Estimates from a network trained on simulations for known or invented materials (not first-principles results).

melt-quenched amorphous BGaOxNy (B:Ga = 52:48, O:N = 55:45) by ML-r²SCAN (remark: a learned potential made the glass) → low-frequency dielectric constant 8.4
Ca20Nb5Ga2Fe3O40 (Cmmm, no. 65) by ML-r²SCAN+U → compression modulus 136 GPa
RbCl2·2H2O (C2/c) by ML-r²SCAN (remark: without LO-TO splitting) → highest phonon wavenumber at q = 0 (without LO–TO splitting) 3775 cm-1
melt-quenched amorphous As25S25Sb20Si26Te4 by an ML model of a learned potential → density 3.86 g cm⁻³
Th6NiC4 (Cmcm, no. 63) by ML-r²SCAN (remark: without LO-TO splitting) → highest phonon wavenumber at q = 0 (without LO–TO splitting) 436 cm-1
La2CuAlSe5 (Cmc21, no. 36), temperature: 300 by ML-r²SCAN → direction-averaged phonon thermal conductivity of the isotopically pure crystal at 300 K from the Boltzmann transport equation with r2SCAN 1.37 W/mK
tetragonal AlGaAs2(100) [zincblende (110)] deposited on trigonal BaMg2Sb2(10-11) by ML-r²SCAN+rVV10 with HSE06 band edges → valence band step from BaMg2Sb2 to AlGaAs2 -0.43 eV
Ca3CoNbO7 (Aea2, no. 41) by ML-r²SCAN+U → electron band mass 0.69 m0
In10IrS10 (0 1 0) surface (Pbam, no. 55) by ML-r²SCAN+rVV10 → surface energy per unit area 0.56 J/m²
SrIr3Si7 (R-3c, no. 167) by ML-r²SCAN → estimated E_gap 0.00 eV
melt-quenched amorphous Zr0.76Te0.17Ga0.07O1.965 by ML-r²SCAN with HSE06's shift (remark: a learned potential made the glass; this method failed a lab check) → estimated optical band gap E_g from the Tauc plot 4.33 eV
Si3Ni2Se15O45 (P-1, no. 2) by ML-r²SCAN → electron band mass 16.0 m0
Sr3Ag2In (1 0 0) surface (P4/mmm, no. 123) by ML-r²SCAN → E_vac − E_F 3.18 eV
monolayer MoS2/Ti2CCl2 by ML-r²SCAN+rVV10 with HSE06 band edges (remark: this method failed a lab check) → Φ_Bn 0.56 eV
Li3Sc3HfSe8 (Pbcn, no. 60) by ML-r²SCAN → electron band mass 0.91 m0
melt-quenched amorphous Al0.47Hf0.28Pb0.25O1.515 by ML-r²SCAN+rVV10 (remark: a learned potential made the glass) → density 6.72 g cm⁻³
I4/m Ba2CaWO6(101) on R-3m KNdS2(10-14) by ML-r²SCAN+rVV10 with HSE06 band edges (remark: 4f levels left out) → valence band step from KNdS2 to Ba2CaWO6 -1.11 eV
melt-quenched amorphous Si0.74Y0.16Ta0.06Ti0.04O1.95 by an ML model of a learned potential → density 2.96 g cm⁻³
Fm-3m PaN(100) on P4/nmm Ba2OTe(001) by ML-r²SCAN+rVV10 with HSE06 band edges (remark: this method failed a lab check) → Φ_Bn -0.10 eV
Cs2In7Sb (P4mm) by ML-r²SCAN+rVV10 → formation energy per atom -0.30 eV atom⁻¹
YPdAgAu (1 1 0) surface (F-43m, no. 216) by ML-RPBE → ΔE_S (RPBE) -1.71 eV
ordered AgGa0.125Al0.875O2 (P1, no. 1) by ML-r²SCAN → electron band mass 0.44 m0
CaAs2 (I4122, no. 98), P_As, in the growth that favours it most by ML-r²SCAN+rVV10 with HSE06 band edges (remark: further charges may be stable) → defect formation energy at mid-gap 0.10 eV
SmRu2Si2 (P21/m, no. 11) by ML-r²SCAN (remark: 4f levels left out) → estimated E_gap 0.00 eV
Sr2Sc2(Al2O5)(AlO3)2 (P-1) by ML-HSE06 → electronic contribution to the dielectric constant 3.01
Sc5SnBi3S (P6mm, no. 183) by ML-r²SCAN+rVV10 → ω_p 2.17 eV
melt-quenched amorphous In0.53Ga0.34Sn0.13O1.565 by ML-r²SCAN+rVV10 (remark: a learned potential made the glass) → ΔE_form -1.85 eV atom⁻¹
LaTaTi3SiO12 (0001) surface (P-31m, no. 162), from the bulk band edges by ML-r²SCAN → E_vac − E_VBM 5.52 eV
C8H6N2O4 (C2221), (100) surface by ML-RPBE → CO adsorption energy (RPBE) 0.02 eV
melt-quenched amorphous Se42Te6Zr52 by ML-r²SCAN (remark: a learned potential made the glass) → low-frequency dielectric constant 19.7
melt-quenched amorphous As41Sb19Te40 by ML-HSE06 (remark: a learned potential made the glass) → estimated bandgap energy with band tails omitted 1.29 eV
amorphous Ga34Te52Se14 by ML-r²SCAN (remark: a learned potential made the glass) → low-frequency dielectric constant 16.8